Predictions of a model fitted to DFT for materials that may not exist (not calculations).

Q: What does ML-r2SCAN give for a-SiO2/a-HfO2 (oxide layer: 50% Ac + 50% Zr, 3.6×10¹⁴ cations/cm²) (remark: a learned potential made the glass; this method failed a lab check; the HfO2 is largely crystalline)?
A: The threshold voltage shift is -0.41 V.

Task: estimate the ML-r2SCAN result for (Nd,La)O_x-inserted amorphous SiO2/HfO2 (inserted cations: 75% Nd, 25% La) (remark: a learned potential made the glass; this method failed a lab check; the HfO2 is largely crystalline).
Answer: threshold voltage shift -0.60 V

Q: What does ML-r2SCAN give for (Sc,Ge)O_x-inserted amorphous SiO2/HfO2 (inserted cations: 75% Sc, 25% Ge) (remark: a learned potential made the glass; this method failed a lab check; the HfO2 is largely crystalline)?
A: The threshold voltage shift is -0.12 V.

Task: estimate the ML-r2SCAN result for (Sn,Ga)O_x-inserted amorphous SiO2/HfO2 (inserted cations: 75% Sn, 25% Ga) (remark: a learned potential made the glass; this method failed a lab check; the HfO2 is largely crystalline).
Answer: threshold voltage shift 0.02 V

Q: What does ML-r2SCAN give for (Be,Pa)O_x-inserted amorphous SiO2/HfO2 (inserted cations: 50% Be, 50% Pa) (remark: a learned potential made the glass; this method failed a lab check; the HfO2 is largely crystalline)?
A: The threshold voltage shift is -0.06 V.

Task: estimate the ML-r2SCAN result for (Dy,Tl)O_x-inserted amorphous SiO2/HfO2 (inserted cations: 50% Dy, 50% Tl) (remark: a learned potential made the glass; this method failed a lab check; the HfO2 is largely crystalline).
Answer: threshold voltage shift -0.80 V

Task: estimate the ML-r2SCAN result for amorphous SiO2/HfO2 with an oxide layer of 50% Ba and 50% Eu (remark: a learned potential made the glass; this method failed a lab check; the HfO2 is largely crystalline).
Answer: threshold voltage shift -0.97 V

Q: What does ML-r2SCAN give for (Al,B)O_x-inserted amorphous SiO2/HfO2 (inserted cations: 50% Al, 50% B) (remark: a learned potential made the glass; this method failed a lab check; the HfO2 is largely crystalline)?
A: The threshold voltage shift is 0.03 V.

Task: estimate the ML-r2SCAN result for (Ca,Rb)O_x-inserted amorphous SiO2/HfO2 (inserted cations: 75% Ca, 25% Rb) (remark: a learned potential made the glass; this method failed a lab check; the HfO2 is largely crystalline).
Answer: threshold voltage shift -1.21 V

Task: estimate the ML-r2SCAN result for (Zr,U)O_x-inserted amorphous SiO2/HfO2 (inserted cations: 75% Zr, 25% U) (remark: a learned potential made the glass; this method failed a lab check; the HfO2 is largely crystalline).
Answer: threshold voltage shift -0.14 V

Task: estimate the ML-r2SCAN result for amorphous SiO2/HfO2 with an oxide layer of 75% Sr and 25% Te (remark: a learned potential made the glass; this method failed a lab check; the HfO2 is largely crystalline).
Answer: threshold voltage shift -1.02 V

Q: What does ML-r2SCAN give for (Ge,Nb)O_x-inserted amorphous SiO2/HfO2 (inserted cations: 50% Ge, 50% Nb) (remark: a learned potential made the glass; this method failed a lab check; the HfO2 is largely crystalline)?
A: The threshold voltage shift is -0.15 V.

Q: What does ML-r2SCAN give for amorphous SiO2/HfO2 with an oxide layer of 50% Sc and 50% Na (remark: a learned potential made the glass; this method failed a lab check; the HfO2 is largely crystalline)?
A: The threshold voltage shift is -0.96 V.

Task: estimate the ML-r2SCAN result for a-SiO2/a-HfO2 (oxide layer: 50% Al + 50% Ti, 3.6×10¹⁴ cations/cm²) (remark: a learned potential made the glass; this method failed a lab check; the HfO2 is largely crystalline).
Answer: threshold voltage shift 0.08 V

Task: estimate the ML-r2SCAN result for amorphous SiO2/HfO2 with an oxide layer of Gd, at 10.9×10¹⁴ cations/cm² (remark: a learned potential made the glass; this method failed a lab check; the HfO2 is largely crystalline).
Answer: threshold voltage shift -0.45 V

Q: What does ML-r2SCAN give for amorphous SiO2/HfO2 with an oxide layer of 50% Ba and 50% Nd (remark: a learned potential made the glass; this method failed a lab check; the HfO2 is largely crystalline)?
A: The threshold voltage shift is -1.04 V.

Q: What does ML-r2SCAN give for (Na,Sc)O_x-inserted amorphous SiO2/HfO2 (inserted cations: 75% Na, 25% Sc) (remark: a learned potential made the glass; this method failed a lab check; the HfO2 is largely crystalline)?
A: The threshold voltage shift is -1.31 V.

Q: What does ML-r2SCAN give for amorphous SiO2/HfO2 with an oxide layer of 75% Ti and 25% Ra (remark: a learned potential made the glass; this method failed a lab check; the HfO2 is largely crystalline)?
A: The threshold voltage shift is -0.48 V.

Task: estimate the ML-r2SCAN result for amorphous SiO2/HfO2 with an oxide layer of 75% Ga and 25% Y (remark: a learned potential made the glass; this method failed a lab check; the HfO2 is largely crystalline).
Answer: threshold voltage shift -0.03 V

Q: What does ML-r2SCAN give for SiO2/HfO2 (amorphous, dipole layer: U oxide, cation dose: 10.9×10¹⁴/cm²) (remark: a learned potential made the glass; this method failed a lab check; the HfO2 is largely crystalline)?
A: The threshold voltage shift is -0.26 V.

Q: What does ML-r2SCAN give for (Bi,Na)O_x-inserted amorphous SiO2/HfO2 (inserted cations: 50% Bi, 50% Na) (remark: a learned potential made the glass; this method failed a lab check; the HfO2 is largely crystalline)?
A: The threshold voltage shift is -1.26 V.

Task: estimate the ML-r2SCAN result for (In,Mg)O_x-inserted amorphous SiO2/HfO2 (inserted cations: 50% In, 50% Mg) (remark: a learned potential made the glass; this method failed a lab check; the HfO2 is largely crystalline).
Answer: threshold voltage shift -0.27 V

Task: estimate the ML-r2SCAN result for (Na,Rb)O_x-inserted amorphous SiO2/HfO2 (inserted cations: 75% Na, 25% Rb) (remark: a learned potential made the glass; this method failed a lab check; the HfO2 is largely crystalline).
Answer: threshold voltage shift -1.85 V

Task: estimate the ML-r2SCAN result for (Ra,Po)O_x-inserted amorphous SiO2/HfO2 (inserted cations: 75% Ra, 25% Po) (remark: a learned potential made the glass; this method failed a lab check; the HfO2 is largely crystalline).
Answer: threshold voltage shift -1.39 V

Task: estimate the ML-r2SCAN result for (Ba,Zr)O_x-inserted amorphous SiO2/HfO2 (inserted cations: 50% Ba, 50% Zr) (remark: a learned potential made the glass; this method failed a lab check; the HfO2 is largely crystalline).
Answer: threshold voltage shift -0.86 V

Task: estimate the ML-r2SCAN result for (Gd,Ta)O_x-inserted amorphous SiO2/HfO2 (inserted cations: 50% Gd, 50% Ta) (remark: a learned potential made the glass; this method failed a lab check; the HfO2 is largely crystalline).
Answer: threshold voltage shift -0.21 V

Task: estimate the ML-r2SCAN result for a-SiO2/a-HfO2 (oxide layer: 50% V + 50% Ho, 10.9×10¹⁴ cations/cm²) (remark: a learned potential made the glass; this method failed a lab check; the HfO2 is largely crystalline).
Answer: threshold voltage shift -0.20 V

Q: What does ML-r2SCAN give for (Gd,Zr)O_x-inserted amorphous SiO2/HfO2 (inserted cations: 75% Gd, 25% Zr) (remark: a learned potential made the glass; this method failed a lab check; the HfO2 is largely crystalline)?
A: The threshold voltage shift is -0.35 V.

Q: What does ML-r2SCAN give for (Pb,Sm)O_x-inserted amorphous SiO2/HfO2 (inserted cations: 50% Pb, 50% Sm) (remark: a learned potential made the glass; this method failed a lab check; the HfO2 is largely crystalline)?
A: The threshold voltage shift is -0.73 V.

Task: estimate the ML-r2SCAN result for (Sn,Ba)O_x-inserted amorphous SiO2/HfO2 (inserted cations: 75% Sn, 25% Ba) (remark: a learned potential made the glass; this method failed a lab check; the HfO2 is largely crystalline).
Answer: threshold voltage shift -0.44 V

Task: estimate the ML-r2SCAN result for amorphous SiO2/HfO2 with an oxide layer of 75% Na and 25% Pr (remark: a learned potential made the glass; this method failed a lab check; the HfO2 is largely crystalline).
Answer: threshold voltage shift -1.39 V

Q: What does ML-r2SCAN give for amorphous SiO2/HfO2 with an oxide layer of Th, at 10.9×10¹⁴ cations/cm² (remark: a learned potential made the glass; this method failed a lab check; the HfO2 is largely crystalline)?
A: The threshold voltage shift is -0.41 V.